These calculated values have been blurred a little, so none is exact

GaAs (space group F-43m), Mn migration by the interstitial mechanism, zinc-blende, charge +2, unpaired electrons: 5
functional: approximate r²SCAN
migration barrier (in all three dimensions): 0.67 eV

bulk 2H-MoS2 (space group P63/mmc, hexagonal), interstitial Co (Co_i) diffusion, q=+1, unpaired electrons: 2
functional: approximate HSE
migration barrier (within the (0 0 1) plane): 0.43 eV

SiO2 (space group P3221), Zr migration by the interstitial mechanism, α-quartz, charge +2, unpaired electrons: 2
functional: approximate HSE
migration barrier (along [0 0 1]): 0.47 eV

polar orthorhombic HfO2 (space group Pca21, orthorhombic), interstitial C (C_i) diffusion, q=-2
functional: approximate r²SCAN
migration barrier (along [0 0 1]): 1.03 eV

Cu2O (space group Pn-3m), La migration by the interstitial mechanism, cuprite, charge +3
functional: approximate HSE
remark: The lowest form's or the saddle's largest moves, in the smaller cell and then in HSE06, add up to over 0.8 Å, so HSE06's value is less sure
migration barrier (in all three dimensions): 0.09 eV

bcc W (space group Im-3m, cubic), diffusion of W-site Pd via W vacancies
functional: approximate r²SCAN
migration barrier (in all three dimensions): 1.58 eV

zincblende InP (space group F-43m, cubic), diffusion of In-site Sc via In vacancies, q=-3
functional: approximate HSE
migration barrier (in all three dimensions): 1.51 eV

β-Si3N4 (space group P63/m, hexagonal), interstitial Ar (Ar_i) diffusion, q=0
functional: approximate HSE
migration barrier (along [0 0 1]): 1.09 eV